Estimates, from a fitted model

# ML-estimated band gap energy [eV]
Ga1.93Cu0.07S2.65 (gallium copper sulfide) is 2.58
Ta2V3O9 is 1.10
H8C2SeF6 is 6.06
Ba0.32K0.68SbO3 is 3.33
SrScCuSe3 (strontium scandium copper selenide) is 1.71
As3InSe8Sn2 (C2/m) is 1.13
Ta11(CrO15)2 is 3.23
La3Fe5O12 (lanthanum iron oxide) is 2.02
RbErSe1.5S0.5 is 3.24
Li2NiSn2.25Ge0.75S8 is 1.66
In2S4Te is 2.03
Eu0.59Ba0.41O is 1.53
CaClIO6 is 5.02
K2Tl2SeTe3 is 0.94
Ag4GeI6 is 1.61
BEuO8Sb2 is 3.00
Cs0.8Rb0.2CuBr3 (cesium rubidium copper bromide) is 1.66
B2I2O11S is 4.37
Ba3B2N3.99Ge0.01 is 3.10
Gd2Si2S2O5 is 4.37
CuTm2S4 is 1.61
Cu2FeSnSe3.9S0.1 is 1.13
Dy0.25Sm1.75Sn2O7 (dysprosium samarium tin oxide) is 4.63
Ge0.02Te0.98Pb0.95S0.05 is 0.33
YTmS3 (yttrium thulium sulfide) is 2.43
AlCa3N3 (aluminum calcium nitride) is 2.74
Sr0.92Eu0.08AlSiH is 0.56
AsBi2CsSe5 is 0.78
EuIr4In2Si4 (europium iridium indium silicide) is 0.31
NaInS1.23Se0.77 is 2.64
GeSe0.05Te0.95 (Fm-3m) is 0.54
K1.9Cs0.1MnGe2Se6 (I4/mcm) is 1.92